Machine-learning estimates, not calculations

At the ML-predicted HSE06 level, Mg on Ga's site next to interstitial vanadium (V, which isn't a vacancy) in wurtzite GaN [P63mc] shows a binding energy (positive if they attract) (Mg_Ga(-1) + vanadium_i(+3) → Mg_Ga–vanadium_i(+2)) of 1.92 eV.

At the ML-estimated HSE06 level, a complex of a Sb atom occupying a Si site and a H interstitial in zinc-blende SiC shows a binding energy (Fermi level at the valence band's top) of -0.42 eV.

At the ML-estimated HSE06 level, the Na_Hf-Ta_Hf pair in ferroelectric orthorhombic HfO2 shows a fixed-charge binding energy for Na_Hf(-3) + Ta_Hf(0) → Na_Hf–Ta_Hf(-3) of 0.21 eV.

At the estimated HSE06 level, the nearest-neighbour configuration of the N interstitial and C occupying one O site in monoclinic ZrO2 shows a complex binding energy, C_O(-2) + N_i(-1) → C_O–N_i(-3) of 0.02 eV.

According to surrogate HSE06, the Cu_i-Na_i complex in α-quartz SiO2 has a binding energy with pair and constituents neutral of 3.96 eV.

According to estimated HSE06, interstitial Li directly beside Li substituting for Al in corundum (Al2O3) has an energy gain upon Li_Al(0) + Li_i(+1) → Li_Al–Li_i(+1) of 0.79 eV.